Estimated by a model fitted to DFT

We ran ML-estimated HSE06 on an interstitial Li atom and the Be_i defect side by side in 4H-SiC (remark: shallow levels aren't counted) and found that its depth of the +1/-1 level below the CBM is 0.09 eV.
When P occupying one O site immediately neighbouring Na occupying one Hf site in Hf0.5Zr0.5O2 in hafnia's polar orthorhombic form, with Hf and Zr in alternate (001) planes is calculated with surrogate HSE06 (remark: shallow levels aren't counted), the E(0/-2) − E_VBM is 3.19 eV.
We ran ML-estimated HSE06 on a nearest-neighbor pair of substitutional zirconium on the hafnium sublattice and a phosphorus atom occupying a hafnium site in o-HfO2 (Pca21) and found that its binding energy of the -1 complex is 0.07 eV.
When Cu substituting for Ge next to the Ge vacancy in rutile GeO2 is calculated with ML-predicted HSE06, the binding energy (positive if they attract) (Cu_Ge(+1) + v_Ge(0) → Cu_Ge–v_Ge(+1)) is 1.68 eV.